Neural-network predictions:

CaPtW₃O₁₂ (No. 148), Pt vacancy diffusion, ion charge: 2, path: the easiest / ML-r2SCAN on a learned potential's paths / migration barrier 2.7 eV
melt-quenched amorphous SrSiYOxNy (Sr:Si:Y = 60:35:5, O:N = 80:20) / ML-r2SCAN (remark: a learned potential made the glass) / ΔE_form -2.7 eV/atom